Estimated by a model fitted to DFT

fcc copper(100)/tetragonal Ta2Ni(101) interface; estimated r2SCAN+rVV10; work of separation: 4.3 J m⁻²
hexagonal Ti2AlC(0001)/cubic lead selenide (110) interface; estimated r2SCAN+rVV10 (remark: this method failed a lab check: work of separation); work of separation: 2.61 J m⁻²
zirconia(001) (baddeleyite type)/aluminum(001) interface; estimated r2SCAN+rVV10 (remark: this method failed a lab check: a work of adhesion's change between two substrates); work of separation: 1.31 J m⁻²
cubic CoGa(110)/cubic calcium selenide (100) interface; estimated r2SCAN+rVV10 (remark: this method failed a lab check: work of separation); work of separation: 0.76 J m⁻²
I4/mcm Co2B(211) on Fm-3m Rh(111); estimated r2SCAN+rVV10; work of separation: 4.99 J m⁻²
Ti-terminated Mn5Si3-type pentatitanium trisilicide (10−11)/niobium(110) interface; estimated r2SCAN+rVV10 (remark: this method has passed no lab check, and failed one on pairs that react); work of separation: 4 J m⁻²
cubic boron phosphide (111)A/hexagonal gallium nitride (0001)B interface; estimated r2SCAN+rVV10; work of separation: 5.2 J m⁻²
rhombohedral LiPb(01-12)/B2 HoMg(110) interface; estimated r2SCAN+rVV10; work of separation: 1.41 J m⁻²
orthorhombic titanium monosilicide (110)/hexagonal titanium diboride (10-12) interface; estimated r2SCAN+rVV10; work of separation: 3.19 J m⁻²
bcc sodium(100)/tetragonal CuAu(110) interface; estimated r2SCAN+rVV10; work of separation: 1.43 J m⁻²
wolframite-type magnesium tungstate (−111)/molybdenum(110) interface; estimated r2SCAN+rVV10 (remark: this method failed a lab check: a work of adhesion's change between two substrates); work of separation: 1.77 J m⁻²
Fd-3m LaRu2(111) on Fd-3m LaNi2(111); estimated r2SCAN+rVV10; work of separation: 3.28 J m⁻²
Fm-3m PtSn2(110) on P4/nmm TaMoN(001); estimated r2SCAN+rVV10; work of separation: 1.27 J m⁻²
cubic zinc selenide (110)/tetragonal copper gallium diselenide (101) interface; estimated r2SCAN+rVV10; work of separation: 0.37 J m⁻²
orthorhombic vanadium monoboride (010)/cubic cobalt chromite (100) interface; estimated r2SCAN+rVV10 (remark: this method failed a lab check: work of separation); work of separation: 4.02 J m⁻²
orthorhombic Y3TaO7(100)/pyrochlore calcium pyroniobate (110) interface; estimated r2SCAN+rVV10; work of separation: 2.47 J m⁻²